O$_{2}$RbTm (R-3m, rhombohedral), Nb$_{\mathrm{O}}$, optimal growth conditions for forming the defect by ML-r2SCAN with HSE06 band edges (remark: further charges may be stable) -> formation energy (charge 0, Fermi level at VBM) 6.3 eV
sodium cobalt telluride (Na₆CoTe₄) (No. 137) by ML-r2SCAN+U -> vibrational Helmholtz energy A$_{vib}$ at 1000 K -492 meV/atom
F$_{7}$IrK$_{3}$ (P4/mbm, tetragonal) by ML-HSE -> estimated lowest direct bandgap 2.3 eV
Sr4Cd4Hg3Te5Se6 (P-1) by ML-HSE -> estimated direct band gap with SOC 1.4 eV
BiHf$_{2}$PZr$_{2}$ (P3m1, trigonal) by ML-r²SCAN -> electrical resistivity times electron mean free path (ρ·λ) for transport along the best axis 31 ×10⁻¹⁶ Ω m²
Cu$_{2}$NiPd$_{3}$ (Cmmm, orthorhombic) by ML-r²SCAN -> density of states at the Fermi energy including spin-orbit interaction 0.59 per eV per atom
F$_{8}$Mn$_{2}$Zr (I-4, tetragonal) by ML-r2SCAN+U -> separation of the two highest valence bands in the VBM spin channel 0.02 eV
AuS$_{2}$Y (Pnma, orthorhombic) by ML-r²SCAN -> hole effective mass along [001] 1.1 mₑ
GaMo$_{6}$Ni$_{19}$Si$_{7}$Sr (P4/mbm, tetragonal) by ML-r²SCAN -> bulk modulus divided by modulus of rigidity 2.1
MgNiRhZr (P3, trigonal) by ML-r²SCAN -> 400–700 nm absorption cross section per volume of a sphere in water in the small-particle limit 14 μm²/μm³
Au3Al2 (P4132) by ML-r²SCAN -> longitudinal acoustic velocity 3.8 km s⁻¹
YAlF6 (R-3) by ML-r²SCAN -> electron density-of-states effective mass 2.0 mₑ
AuNZr$_{2}$ (P6$_{3}$/mmc, hexagonal) by ML-r²SCAN -> energy of cohesion 6.1 eV atom⁻¹
ordered YGe$_{1.5}$Sn$_{1.5}$ (Pmmm, orthorhombic) by ML-r²SCAN -> Young's modulus of elasticity 61 GPa
Li₂HgGeSe₄ (No. 7), Hg_Li by ML-HSE (remark: further charges may be stable) -> transition level ε(1+/0) measured down from the CBM 0.1 eV
YHfGe (P4/nmm) by ML-r²SCAN -> CIELAB lightness L* 74
Y7HfPd8Pb8 (Pmn21) by ML-r²SCAN -> theoretical density 10 g/cm3
InIr$_{9}$Sn$_{2}$ (P4/mmm, tetragonal) by ML-r²SCAN -> reflectance at 633 nm 61 %
film of SiO$_{2}$ (001) [P4$_{1}$2$_{1}$2] on BaS (100) by ML-r2SCAN+rVV10 with HSE06 band edges -> conduction band lineup (SiO$_{2}$ measured from BaS) 1.7 eV
F$_{5}$RhSn (C2/c, monoclinic) by ML-r²SCAN -> m$_{h}$* (DOS) 5 mₑ
AgBrH$_{3}$NZn$_{4}$ (P-1, triclinic) by ML-r2SCAN+SOC -> spin-splitting energy ΔE (VB) 0.0 meV
NaSbTeS (R3m) by ML-r2SCAN shifted to the HSE06 gap+SOC -> absorption coefficient at 589 nm from direct transitions 30 per μm
Mo5P4 (I4/m) by ML-r²SCAN -> maximum plasma frequency 5.0 eV
Au$_{2}$PSbSr$_{2}$ (P-6m2, hexagonal) by ML-r2SCAN+rVV10 -> smallest principal Drude plasma energy ħω_p 0.6 eV